Estimates, from a fitted model

PdIr4TlZr2F23 datasheet
ML-estimated volume per atom (typ.): 14.1 Å³/atom